ML-DFT (r2SCAN) predicts that amorphous La51Si37Al12 oxynitride with 8% N (remark: a learned potential made the glass) has a formation energy per atom of -3.25 eV atom⁻¹.
ML-DFT-PBEsol predicts that Ir8In9Zn3Sr12 in C2/m has a shear elastic modulus of 22.4 GPa.